Surrogate-model predictions

| Compound | Case | Theory | Binding energy (positive if they attract) (Fermi level at mid-gap) [eV] |
|---|---|---|---|
| polar orthorhombic HfO2 | Al_Hf-V_Hf complex | ML-HSE06 | -0.02 |